Learned estimates of DFT results (not simulated directly)

- Tl2TeSe2 (space group I41md): ML-r²SCAN + SOC spin-splitting energy ΔE (CB) 30.2 meV